Q: What does ML-HSE06 + SOC give for the junction between In0.6875Al0.0625Ga0.25As and InxAl1−xAs (x = 0.4375), coherently strained to (001)-oriented InP (remark: this method failed a lab check)?
A: The electron barrier from the first layer into the second is 0.63 eV.

Task: estimate the ML-HSE06 + SOC result for the junction between MgS1−xSex (x = 0.625) and CdS1−xTex (x = 0.75), coherently strained to (001)-oriented GaAs (remark: this method failed a lab check).
Answer: electron barrier from the first layer into the second -0.92 eV

Task: estimate the ML-HSE06 + SOC result for the junction between Hg0.1875Zn0.8125S0.25Se0.75 and Sn, coherently strained to (110)-oriented ZnS (remark: this method failed a lab check).
Answer: electron barrier from the first layer into the second -0.28 eV

Q: What does ML-HSE06 + SOC give for the junction between In0.6875Al0.1875Ga0.125As0.6875P0.3125 and Al0.75Ga0.25As0.8125Sb0.1875, coherently strained to (001)-oriented GaSb (remark: this method failed a lab check)?
A: The electron barrier from the first layer into the second is 0.52 eV.

Q: What does ML-HSE06 + SOC give for the junction between Si1−xGex (x = 0.25) and Si0.78125Ge0.125Sn0.09375, coherently strained to (110)-oriented Ge (remark: this method failed a lab check)?
A: The electron barrier from the first layer into the second is 0.04 eV.

Q: What does ML-HSE06 + SOC give for the junction between In0.1875Al0.1875Ga0.625N and ZnO, coherently strained to (0001)-oriented AlN (remark: this method failed a lab check)?
A: The electron barrier from the first layer into the second is -0.07 eV.

Q: What does ML-HSE06 + SOC give for the junction between Si1−xGex (x = 0.5) and Si0.34375Ge0.625Sn0.03125, coherently strained to (001)-oriented Si (remark: this method failed a lab check)?
A: The electron barrier from the first layer into the second is 0.04 eV.

Q: What does ML-HSE06 + SOC give for the junction between In0.25Ga0.75As0.3125Sb0.6875 and AlxGa1−xSb (x = 0.5625), coherently strained to (110)-oriented InAs (remark: this method failed a lab check)?
A: The electron barrier from the first layer into the second is 0.77 eV.